Properties predicted by machine learning for real and hypothetical materials (not first-principles results)

crystal & symmetry & system & functional & remark & result \\
\hline
TiSb$_{2}$(112) [I4/mcm] grown on In$_{2}$O$_{3}$(100) [Ia$\bar{3}$] & - & - & ML-r²SCAN+rVV10 & this method failed a lab check & ideal work of separation 1.98 J/m² \\
SrNbO$_{4}$ (strontium niobium oxide) & P$\bar{1}$ & native O interstitial, in the growth that favours it most & ML-r²SCAN with HSE06 band edges & further charges may be stable & formation energy ΔE$_{f}$ with the Fermi level at the center of the bandgap 1.12 eV \\
GdTaO$_{4}$(010) [P2/c] contacted by BiTi$_{8}$O$_{7}$(010) [Cmmm] & - & - & ML-r²SCAN+rVV10 with HSE06 band edges & this method failed a lab check; 4f levels left out & electron Schottky barrier 0.73 eV \\
In0.5Ga0.5P/Al0.1875Ga0.8125As0.125P0.875 on GaAs0.8125Sb0.1875(001) & - & - & ML-HSE06 + SOC & this method failed a lab check & valence-band offset (In$_{0.5}$Ga$_{0.5}$P minus Al$_{0.1875}$Ga$_{0.8125}$As$_{0.125}$P$_{0.875}$) -0.15 eV \\
BaRa$_{3}$Si$_{3}$Sn$_{2}$O$_{14}$ & C2/c & - & ML-r²SCAN & - & electronic contribution to the dielectric constant from r2SCAN 3.23 \\
Ti3NS3 & P21/m & - & ML-r²SCAN & - & shear modulus μ 70 GPa \\
Sc$_{4}$N$_{3}$H(100) slab & Pm$\bar{3}$m & - & ML-r²SCAN & - & surface energy σ 1.25 J/m² \\
Ti-Fe-Ni compound Ti$_{2}$FeNi & Cmmm & - & ML-PBEsol + SOC & - & intrinsic resistivity at 300 K 25.2 μΩ-cm \\
Ho$_{4}$Si$_{2}$O$_{7}$S$_{3}$ & I4$_{1}$/amd & Si vacancy, in the growth that favours it most & ML-r²SCAN with HSE06 band edges & further charges may be stable & formation energy ΔE$_{f}$ with the Fermi level at the center of the bandgap 3.31 eV \\
F-43m YNiSb(100) on Cmce Ba2PdF6(100) & - & - & ML-r²SCAN+rVV10 & this method failed a lab check & ideal work of separation 1.50 J/m² \\
Sc-Cr-Cu-Sn compound Sc$_{6}$Cr$_{3}$Cu$_{3}$Sn$_{2}$ & Cmce & (100) surface plane & ML-r²SCAN & - & surface energy σ 1.40 J/m² \\
amorphous Si-La-Y-O (cation ratio Si:La:Y = 50:28:22) & - & - & ML-r²SCAN & a learned potential made the glass & predicted bandgap energy with band tails included 4.57 eV \\